# Surrogate-model predictions for real and hypothetical materials (not simulated directly)

Calculations on Cu migration by the vacancy mechanism in CuGaSi2 in Cmmm (path: the easiest) with ML-r²SCAN on a learned potential's paths yield a migration barrier of 0.99 eV.
With ML-HSE06 on a learned potential's paths, we obtain for Ba diffusion via vacancies in BaIn$_{4}$O$_{7}$ in C2/c (ion charge: 2, path: the easiest) a migration barrier of 2.82 eV.
Calculations on Ni diffusing interstitially in La$_{24}$Ni$_{13}$Sb$_{2}$ in R$\bar{3}$m (path: the easiest) with ML-r²SCAN+rVV10 on a learned potential's paths yield a migration barrier of 0.77 eV.
Calculations on Ge migration by the interstitial mechanism in Ba2TaGe3Bi in I41md (path: the easiest) with ML-r²SCAN on a learned potential's paths yield a migration barrier of 0.44 eV.
With ML-r²SCAN on a learned potential's paths, we obtain for Ag migration by the interstitial mechanism in Ca3Al10Ga5Ag7Rh14 in C2/m (path: the easiest) a migration barrier of 0.30 eV.
With ML-r²SCAN on a learned potential's paths, we obtain for Zn diffusing interstitially in ZnSiN$_{2}$ (zinc silicon nitride) in Pna2$_{1}$ (ion charge: 2, path: the easiest) a migration barrier of 0.21 eV.
Calculations on N diffusion via vacancies in C$_{13}$H$_{13}$NO$_{3}$ in P$\bar{1}$ (ion charge: 2, path: the easiest) with ML-r²SCAN on a learned potential's paths yield a migration barrier of 1.20 eV.
With ML-r²SCAN+rVV10 on a learned potential's paths, we obtain for La migration by the vacancy mechanism in LaAuAs in I4/m (path: the easiest) a migration barrier of 2.43 eV.
With ML-r²SCAN on a learned potential's paths, we obtain for Sc diffusion via vacancies in Sc$_{5}$Ga$_{2}$ in Ibam (path: the easiest) a migration barrier of 0.56 eV.
Calculations on C diffusing interstitially in MoTcC$_{2}$ in R$\bar{3}$m (path: the easiest) with ML-r²SCAN on a learned potential's paths yield a migration barrier of 1.09 eV.
Calculations on N diffusing interstitially in Zr$_{8}$Sn$_{4}$CN$_{3}$ in I$\bar{4}$3m (path: the easiest) with ML-r²SCAN on a learned potential's paths yield a migration barrier of 1.21 eV.
With ML-r²SCAN+rVV10 on a learned potential's paths, we obtain for Hg diffusing interstitially in HgIn$_{2}$Te$_{4}$ in I$\bar{4}$ (ion charge: 2, path: the easiest) a migration barrier of 0.76 eV.